Machine-learning estimates, not calculations

When I4/mmm NbPd3(112) on Fm-3m CoSi2(111) is calculated with ML-predicted r2SCAN+rVV10, the W_sep is 3.58 J/m^2.

When P4/mmm SrNb4O6(001)/P3_121 BaZnO2(01-12) is calculated with ML-predicted r2SCAN+rVV10 (remark: this method failed a lab check: work of separation), the W_sep is 1.41 J/m^2.

We ran ML-predicted r2SCAN+rVV10 on Immm V3B4(001)/Ima2 Sr2In2O5(100) (remark: this method failed a lab check: work of separation) and found that its W_sep is 2.94 J/m^2.

We ran ML-predicted r2SCAN+rVV10 on Im-3m Fe(110)/P6_3/m Nb3Se4(10-10) and found that its W_sep is 1.99 J/m^2.

We ran ML-predicted r2SCAN+rVV10 on P6_3/mcm Hf5Si3(10-10)/P4/mbm Ta3B2(110) and found that its W_sep is 5.29 J/m^2.

We ran ML-predicted r2SCAN+rVV10 on I4/mmm Pt2Si(101) on R-3m SrZrN2(10-14) (remark: this method failed a lab check: work of separation) and found that its W_sep is 1.75 J/m^2.

When Pm-3m ThRh3(111)/Pm-3m LaPd3(100) is calculated with ML-predicted r2SCAN+rVV10, the W_sep is 3.27 J/m^2.

We ran ML-predicted r2SCAN+rVV10 on Pnnm PtGe2(110) on P4/nmm SnO(001) (remark: this method failed a lab check: work of separation) and found that its W_sep is 0.44 J/m^2.